# ML estimates for materials that may not exist

[ML-DFT (r2SCAN)] Zr5Al (P-62m): formation energy = -0.15 eV per atom
[ML-r2SCAN+rVV10] C₁₈H₁₄Cl₂N₂Pd (C2/c): formation energy = -0.05 eV per atom